Estimates, from a fitted model

For each compound: ML-estimated band gap E_g [electronvolts]; ML-estimated high-frequency dielectric constant; ML-estimated compression modulus [GPa]; ML-estimated volume per atom [Å³ per atom]
cesium gallium oxide CsGaO<sub>2</sub> is 4.92 3.13 69 18.28
CuGa<sub>0.4</sub>S<sub>0.6</sub>O<sub>2</sub> is 2.90 4.09 67 12.49
lanthanum aluminum iridium oxide LaAl<sub>2</sub>IrO<sub>6</sub> is 2.68 4.59 196 10.63
SrFeAsO is 0.37 10.3 71 18.02
CsZn4MnP2O11 (space group P21/m) is 3.79 2.90 75 13.57
Ag<sub>2</sub>ZnSn<sub>0.09</sub>Ge<sub>0.91</sub>S<sub>4</sub> is 2.44 5.9 61 21.6
Zn<sub>2</sub>BHBr<sub>2</sub>O<sub>3</sub> is 5.91 2.70 28.4 18.41
chromium molybdenum telluride Cr<sub>0.1</sub>Mo<sub>0.9</sub>Te<sub>2</sub> is 0.68 16.6 38.8 25.0
Zn2GeS3.85Se0.15 is 3.04 5.4 52 21.3
Y<sub>2</sub>Te<sub>2</sub>S is 1.39 8.2 48.6 29.4
DyInOS<sub>2</sub> is 2.36 6.1 88 19.32
calcium beryllium antimonide CaBe<sub>2</sub>Sb<sub>2</sub> is 0.69 10.8 57 21.7
terbium vanadium titanium oxide Tb<sub>2</sub>V<sub>0.02</sub>Ti<sub>1.98</sub>O<sub>7</sub> is 3.32 5.1 206 11.81
potassium silver chromium oxide K<sub>0.2</sub>Ag<sub>1.8</sub>CrO<sub>4</sub> is 1.69 5.7 48.3 14.49
Al4SnS7 is 3.38 5.2 31.9 22.7
BiOBr<sub>0.92</sub>Cl<sub>0.08</sub> is 2.75 6.2 43.6 20.6
Ru3H8 is 2.28 9.7 139 6.52
CaFH is 5.44 2.76 62 13.22
Sr<sub>3</sub>Cr<sub>2</sub>Cu<sub>2</sub>S<sub>2</sub>O<sub>5</sub> is 2.21 5.7 95 14.26
Ba3Sb2Se7 is 1.42 7.6 31.4 31.0
FeGa<sub>2.66</sub>Al<sub>0.34</sub> intermetallic is 0.40 20.5 101 15.82
cobalt indium aluminum oxide CoIn<sub>0.1</sub>Al<sub>1.9</sub>O<sub>4</sub> (space group Fd-3m) is 3.73 3.31 214 9.67
rubidium nickel iodide RbNiI<sub>3</sub> is 1.48 4.22 15.7 35.3
B6SSe12Zn4 is 3.14 6.3 70 19.10